Likewise, Al0.48In0.52N possesses an ML-estimated dielectric constant ε_∞ of 5.2.